Estimated by a model fitted to DFT

Task: estimate the surrogate r²SCAN+rVV10 result for P-3m1 PtSe2(0001) on P42/nmc Nb4O5(201).
Answer: work of separation per unit area 1.2 J/m^2

Q: What does surrogate r²SCAN+rVV10 give for P63/mmc PtSb(10-11) on Pm-3m ScPd3(100)?
A: The work of separation per unit area is 3 J/m^2.

Q: What does surrogate r²SCAN+rVV10 give for a film of Sr4As2O (001) on CdF2 (111)?
A: The work of separation per unit area is 0.9 J/m^2.

Q: What does surrogate r²SCAN+rVV10 give for a film of Ti5Se4 (110) on NbRh3 (100)?
A: The work of separation per unit area is 2.4 J/m^2.

Q: What does surrogate r²SCAN+rVV10 give for a film of AlB2 (0001) on Cr2AlC (0001)?
A: The work of separation per unit area is 5.2 J/m^2.

Task: estimate the surrogate r²SCAN+rVV10 result for a film of AlSb (111)A on wurtzite CuI (0001)B.
Answer: work of separation per unit area 1 J/m^2

Q: What does surrogate r²SCAN+rVV10 give for the Zr (0001)–SnO2 (100) interface (remark: this method failed a lab check: a work of adhesion's change between two substrates)?
A: The interface separation energy is 5.5 J/m^2.

Task: estimate the surrogate r²SCAN+rVV10 result for a film of Cu (110) on TaO2 (100).
Answer: work of separation per unit area 0.8 J/m^2

Task: estimate the surrogate r²SCAN+rVV10 result for a film of Zr2N2S (0001) on c-BN (110).
Answer: work of separation per unit area 1.2 J/m^2

Task: estimate the surrogate r²SCAN+rVV10 result for a film of SrPd5 (10-10) on CoSn (10-10).
Answer: work of separation per unit area 3.6 J/m^2

Q: What does surrogate r²SCAN+rVV10 give for a film of ScPd3 (110) on tetragonal PbTiO3 (100) (remark: this method failed a lab check: work of separation)?
A: The work of separation per unit area is 2.1 J/m^2.

Q: What does surrogate r²SCAN+rVV10 give for Cmcm TiSi2(010) on Pm-3m Ni3Si(110)?
A: The work of separation per unit area is 5.1 J/m^2.

Task: estimate the surrogate r²SCAN+rVV10 result for a film of WC (10-10) on Ba4As2O (001) (remark: this method failed a lab check: work of separation).
Answer: work of separation per unit area 1.2 J/m^2

Task: estimate the surrogate r²SCAN+rVV10 result for P63/mmc Hf(10-10) on P212121 ZnO2H2(001) (remark: this method failed a lab check: work of separation).
Answer: work of separation per unit area 2.8 J/m^2

Q: What does surrogate r²SCAN+rVV10 give for Fm-3m NdTe(100) on Fd-3m LaMg2(111)?
A: The work of separation per unit area is 1.1 J/m^2.

Q: What does surrogate r²SCAN+rVV10 give for the Al (001)–Si2N2O (010) interface (remark: this method failed its lab check)?
A: The interface separation energy is 1.8 J/m^2.

Q: What does surrogate r²SCAN+rVV10 give for I4/mmm NbPd3(001) on R-3m SrUO4(01-12) (remark: this method failed a lab check: work of separation)?
A: The work of separation per unit area is 2.5 J/m^2.

Task: estimate the surrogate r²SCAN+rVV10 result for a film of BaPd (010) on TaON (11-1) (remark: this method failed a lab check: work of separation).
Answer: work of separation per unit area 1.1 J/m^2

Q: What does surrogate r²SCAN+rVV10 give for Pm-3m TiTc(111) on Pm-3m TbHg(111)?
A: The work of separation per unit area is 3.4 J/m^2.

Q: What does surrogate r²SCAN+rVV10 give for Fm-3m Co2MnSn(100) on Fd-3m PrMg2(110)?
A: The work of separation per unit area is 3.1 J/m^2.

Task: estimate the surrogate r²SCAN+rVV10 result for Fm-3m PbSe(110) on P-62m SrAs(10-10).
Answer: work of separation per unit area 0.9 J/m^2

Task: estimate the surrogate r²SCAN+rVV10 result for a film of Cd (0001) on Sr3BiN (110) (remark: this method failed a lab check: work of separation).
Answer: work of separation per unit area 1.1 J/m^2

Task: estimate the surrogate r²SCAN+rVV10 result for a film of Nb5Te4 (110) on BaF2 (110) (remark: this method failed a lab check: work of separation).
Answer: work of separation per unit area 0.4 J/m^2

Task: estimate the surrogate r²SCAN+rVV10 result for a film of LiPd (10-11) on LiF (100) (remark: this method failed a lab check: work of separation).
Answer: work of separation per unit area 0.6 J/m^2

Q: What does surrogate r²SCAN+rVV10 give for a film of BiO2 (111) on InNbO4 (110)?
A: The work of separation per unit area is 1.3 J/m^2.

Task: estimate the surrogate r²SCAN+rVV10 result for a film of NbAu2 (11-20) on Ti6Ge5 (010).
Answer: work of separation per unit area 3.5 J/m^2

Q: What does surrogate r²SCAN+rVV10 give for Pm-3n Nb3Ge(111) on Fm-3m Co(110)?
A: The work of separation per unit area is 4.4 J/m^2.

Task: estimate the surrogate r²SCAN+rVV10 result for a film of PaIr3 (100) on V5Si3 (100).
Answer: work of separation per unit area 5.6 J/m^2

Q: What does surrogate r²SCAN+rVV10 give for a film of FePt (001) on BaWO4 (112) (remark: this method failed a lab check: work of separation)?
A: The work of separation per unit area is 1 J/m^2.

Q: What does surrogate r²SCAN+rVV10 give for a film of CrI3 (0001) on Ge (111)?
A: The work of separation per unit area is 0.4 J/m^2.

Q: What does surrogate r²SCAN+rVV10 give for Pm-3m SrHg(110) on Cmcm TaB(001)?
A: The work of separation per unit area is 2 J/m^2.

Q: What does surrogate r²SCAN+rVV10 give for Pm-3m YAg(100) on Pm-3m Mg3NF3(100) (remark: this method failed a lab check: work of separation)?
A: The work of separation per unit area is 1.2 J/m^2.